{"formula": "YRhAl4", "sg": "Cmcm", "xc": "ML-DFT-r2SCAN", "plasma frequency [eV]": 4.56}
{"formula": "Ga3Nb7SbC4", "sg": "Aem2", "xc": "ML-DFT-r2SCAN", "plasma frequency [eV]": 3.23}
{"formula": "ZrO2 with a crystalline Mo3WC4 overlayer, with 2 O/nm² at the interface", "xc": "ML-DFT-r2SCAN", "remark": "a learned potential made the glass; this method failed a lab check", "effective workfunction Φ_eff [eV]": 4.52}
{"formula": "CrRb2Cl4F2", "sg": "Fmmm", "xc": "ML-r2SCAN+U+rVV10", "remark": "without LO-TO splitting", "highest-frequency Γ mode without LO–TO splitting [cm^-1]": 552}